Estimated by a model fitted to DFT

ML-predicted r²SCAN+rVV10 predicts that P63/mmc CrSb(0001) on Cmcm ZrSi(001) has an interfacial work of separation of 2.49 J/m².
ML-predicted r²SCAN+rVV10 predicts that I4/mmm Gd2BiO2(001) on Pm-3m TlBr(110) (remark: this method failed a lab check: work of separation) has an interfacial work of separation of 1.58 J/m².